According to ML-HSE06+SOC, In0.3125Al0.5Ga0.1875As/ZnTe on Zn0.5Cd0.5Te(001) (remark: this method failed a lab check) has a hole barrier from the first layer into the second of 0.10 eV. At the ML-r2SCAN+rVV10 level, the (0001) facet of Gd₂Ba₄I₃ in P-3m1, #164 shows a work function of 3.16 eV. At the ML-r2SCAN+rVV10 level, the (001) facet of Ga₄N₂Te₂S in I4₁cd, #110 shows an ionization potential of 5.51 eV. At the ML-DFT-r2SCAN level, amorphous Si64Ca24Zr12 oxide (remark: a learned potential made the glass) shows a static dielectric constant of 7.5. According to ML-HSE06+SOC, In0.125Al0.5Ga0.375N/In0.0625Al0.9375N on GaN(0001) (remark: this method failed a lab check) has an electron barrier from the first layer into the second of 0.83 eV. At the ML-DFT-r2SCAN level, amorphous Nb48Se25As27 (remark: a learned potential made the glass) shows a static dielectric constant of 18.5. At the ML-DFT-r2SCAN level, Cu2Ti2CoIrSi2 in I-42d (temperature: 300) shows a mean lattice thermal conductivity with one isotope of each element at 300 K by the Boltzmann equation in r2SCAN of 4.8 W/(m K). At the ML-DFT-r2SCAN level, Cs₃SbH₂ in P-1, #2 shows a shear modulus of 4.54 GPa. At the ML-r2SCAN, from the Fermi surface level, Zr2Si2Li in Immm shows a mean plasma frequency of 3.80 eV. At the ML-DFT-r2SCAN level, AuAgGa₄Pu₄ in P4/mbm, #127 shows a formation energy of -0.52 eV per atom. According to ML-DFT-HSE06, C₈H₂₀NiO₈ in P-1, #2 has a predicted band gap of 5.37 eV. According to ML-r2SCAN+rVV10, the (112) surface of Sn3NiAs2 in I4/mmm has a surface energy of 0.66 J/m².